Estimated by a model fitted to DFT

* rhombohedral LaAlO3, complex of substitutional strontium on the lanthanum sublattice and a nickel interstitial: ML-estimated HSE06 binding energy (attraction positive) for Sr_La(-1) + Ni_i(+2) → Sr_La–Ni_i(+1) 0.53 eV
* wurtzite BeO, complex of Na at a site normally held by Be and Ta at a site normally held by Be at nearest-neighbour separation: ML-HSE06 pair binding energy (Na_Be(-1) + Ta_Be(0) → Na_Be–Ta_Be(-1)) 0.44 eV
* ZB GaAs, As_Ga-Cr_i complex: estimated HSE06 binding energy for As_Ga(+1) + Cr_i(+1) → As_Ga–Cr_i(+2) 0.32 eV
* diamond, 1NN complex of the Ge-on-C substitution with an extra F atom between lattice sites: ML-HSE06 binding energy at E_F = the valence band's top 0.41 eV